Machine-learning estimates, not calculations

## theta-aluminium oxide, Be–Si complex (Be<sub>Al</sub>–Si<sub>Al</sub>)
ML-hybrid DFT (HSE06) results
remark: shallow levels aren't counted
E<sub>CBM</sub> - E(2-/0): 0.03 eV

## m-hafnium dioxide, As–Lu complex (As<sub>O</sub>–Lu<sub>Hf</sub>)
estimated hybrid DFT (HSE06) results
binding energy E<sub>b</sub> (energy released on pairing) for As<sub>O</sub>′ + Lu<sub>Hf</sub>′ → (As<sub>O</sub>–Lu<sub>Hf</sub>)′′: -0.22 eV